Surrogate-model predictions for known or invented materials (not calculations)

YNi2S4 (P-1)
functional: ML-DFT (r2SCAN)
cohesive energy Ec: 4.7 eV atom⁻¹